Estimated by a model fitted to DFT

crystal  theory  remark  ideal work of separation [J m-2]
CoGa(110)/SnO2(110)  ML-predicted r2SCAN+rVV10  this method failed a lab check: work of separation  1.27
Sr2Ru3O10(10-1)/Rh2P(100)  ML-predicted r2SCAN+rVV10  -  2.86
LaTe(100)/t-ZrO2(001)  ML-predicted r2SCAN+rVV10  this method failed a lab check: work of separation  0.94
In(001)/FeF2(001)  ML-predicted r2SCAN+rVV10  this method failed a lab check: work of separation  0.8
W2C(010)/Ir3Si(101)  ML-predicted r2SCAN+rVV10  -  5.26
Fd-3m PrMg2(111) on R-3m B6As(01-12)  ML-predicted r2SCAN+rVV10  this method failed a lab check: work of separation  2.86
Ta2Si(211)/ZrN(100)  ML-predicted r2SCAN+rVV10  -  2.51
TaRu(111)/LuIr2(100)  ML-predicted r2SCAN+rVV10  -  5.2